# ML estimates for possibly hypothetical materials

ML-r2SCAN gives crystalline Ta3Ni on top of amorphous ZrO2, interfacial oxygen 2 nm⁻² (remark: a learned potential made the glass) a rigid work of separation of 3.83 J/m2. ML-r2SCAN predicts that HfAl on top of amorphous HfO2 (remark: a learned potential made the glass) has a rigid work of separation of 2.88 J/m2. ML-r2SCAN gives BiRu on top of amorphous ZrO2 (remark: a learned potential made the glass) a rigid work of separation of 0.09 J/m2. ML-r2SCAN gives MoV on top of amorphous Al2O3 (remark: a learned potential made the glass) a rigid work of separation of 2.54 J/m2. ML-r2SCAN predicts that Ir3Co on top of amorphous ZrO2 (remark: a learned potential made the glass) has a rigid work of separation of 2.02 J/m2. ML-r2SCAN predicts that largely disordered Cr3Ca on top of amorphous HfO2 (remark: a learned potential made the glass) has a rigid work of separation of 3.82 J/m2. ML-r2SCAN gives crystalline W3Ir on amorphous SiO2 (remark: a learned potential made the glass) a rigid work of separation of 1.72 J/m2. ML-r2SCAN predicts that PtMo on top of amorphous HfO2 (remark: a learned potential made the glass) has a rigid work of separation of 2.49 J/m2. ML-r2SCAN predicts that crystalline Hf3TiC4 on top of amorphous HfO2 (remark: a learned potential made the glass) has a rigid work of separation of 1.95 J/m2. ML-r2SCAN gives crystalline W3ZrN4 on amorphous ZrO2 with 7 O/nm² between them (remark: a learned potential made the glass) a rigid work of separation of 4.04 J/m2. ML-r2SCAN predicts that Zn3Al on top of amorphous ZrO2 (remark: a learned potential made the glass) has a rigid work of separation of 1.37 J/m2. ML-r2SCAN predicts that NbSi on top of amorphous HfSiO4 (remark: a learned potential made the glass) has a rigid work of separation of 0.96 J/m2. ML-r2SCAN gives crystalline HfAlN2 on top of amorphous Al2O3, interfacial oxygen 7 nm⁻² (remark: a learned potential made the glass) a rigid work of separation of 4.58 J/m2. ML-r2SCAN gives ZrSi3 on top of amorphous Al2O3 (remark: a learned potential made the glass) a rigid work of separation of 1.29 J/m2. ML-r2SCAN predicts that crystalline NbZrN2 on amorphous ZrO2 (remark: a learned potential made the glass) has a rigid work of separation of 2.41 J/m2. ML-r2SCAN predicts that AlSi on amorphous SiO2 (remark: a learned potential made the glass) has a rigid work of separation of 1.12 J/m2. ML-r2SCAN gives crystalline TaMoC2 on amorphous ZrO2 (remark: a learned potential made the glass) a rigid work of separation of 1.77 J/m2. ML-r2SCAN gives YTa on top of amorphous HfSiO4 (remark: a learned potential made the glass) a rigid work of separation of 2.71 J/m2. ML-r2SCAN predicts that crystalline MoScN2 on top of amorphous HfSiO4 (remark: a learned potential made the glass) has a rigid work of separation of 1.25 J/m2. ML-r2SCAN gives Ag3Sc on top of amorphous HfO2 (remark: a learned potential made the glass) a rigid work of separation of 2.37 J/m2. ML-r2SCAN predicts that HfBe on top of amorphous Al2O3 (remark: a learned potential made the glass) has a rigid work of separation of 3.62 J/m2. ML-r2SCAN predicts that W3Ba on top of amorphous HfO2, interfacial oxygen 7 nm⁻² (remark: a learned potential made the glass) has a rigid work of separation of 2.37 J/m2. ML-r2SCAN gives Al3Ga on top of amorphous HfO2 (remark: a learned potential made the glass) a rigid work of separation of 1.98 J/m2. ML-r2SCAN gives crystalline IrZrN2 on top of amorphous ZrO2, interfacial oxygen 7 nm⁻² (remark: a learned potential made the glass) a rigid work of separation of 4.09 J/m2. ML-r2SCAN gives Ir3Ni on top of amorphous HfO2, interfacial oxygen 7 nm⁻² (remark: a learned potential made the glass) a rigid work of separation of 1.97 J/m2. ML-r2SCAN predicts that crystalline Hf3W on amorphous ZrO2 with 2 O/nm² between them (remark: a learned potential made the glass) has a rigid work of separation of 4.28 J/m2. ML-r2SCAN predicts that Ag3Pt on amorphous SiO2 (remark: a learned potential made the glass) has a rigid work of separation of 0.24 J/m2. ML-r2SCAN predicts that crystalline MoW on amorphous HfO2 (remark: a learned potential made the glass) has a rigid work of separation of 2.62 J/m2. ML-r2SCAN gives crystalline MoBa on amorphous HfSiO4 (remark: a learned potential made the glass) a rigid work of separation of 2.48 J/m2. ML-r2SCAN predicts that crystalline Mo3TaSr4 on top of amorphous Al2O3 (remark: a learned potential made the glass) has a rigid work of separation of 2.65 J/m2. ML-r2SCAN gives largely disordered AlHf on top of amorphous HfO2 (remark: a learned potential made the glass) a rigid work of separation of 3.21 J/m2. ML-r2SCAN gives PbRu on top of amorphous SiO2 (remark: a learned potential made the glass) a rigid work of separation of 0.04 J/m2.